Estimated by a model fitted to DFT

{"compound": "film of hexagonal Nb₃S₄ (10-10) on tetragonal AgAlS₂ (101)", "method": "ML-estimated r2SCAN+rVV10", "remark": "this method failed a lab check: work of separation", "work of separation W_sep [J/m2]": 1.02}
{"compound": "I4/mcm W5Si3(110) on Pm-3m FeRh(110)", "method": "ML-estimated r2SCAN+rVV10", "work of separation W_sep [J/m2]": 4.28}
{"compound": "I4/mmm ZrAl3(001) on R-3m KPrS2(10-14)", "method": "ML-estimated r2SCAN+rVV10", "remark": "this method failed a lab check: work of separation", "work of separation W_sep [J/m2]": 0.71}
{"compound": "film of hexagonal Nb₂AlC (0001) on cubic SrHg (110)", "method": "ML-estimated r2SCAN+rVV10", "work of separation W_sep [J/m2]": 2.28}
{"compound": "I-4 Zr3Te(110) on Pm-3m TaIr3(100)", "method": "ML-estimated r2SCAN+rVV10", "work of separation W_sep [J/m2]": 5.8}
{"compound": "Zr (0001)/CaO (110) stack", "method": "ML-estimated r2SCAN+rVV10", "remark": "this method failed a lab check: a work of adhesion's change between two substrates", "work of separation W_sep [J/m2]": 2.18}
{"compound": "film of cubic Yb (100) on cubic TiIr₃ (100)", "method": "ML-estimated r2SCAN+rVV10", "work of separation W_sep [J/m2]": 3.29}
{"compound": "film of cubic Mg₂Si (110) on trigonal SnS₂ (0001)", "method": "ML-estimated r2SCAN+rVV10", "work of separation W_sep [J/m2]": 0.98}